Properties predicted by machine learning for materials that may not exist (not first-principles results)

At the ML-r2SCAN level, an isolated Mn solute atom in Ag shows a heat of solution from its element of 0.2 eV.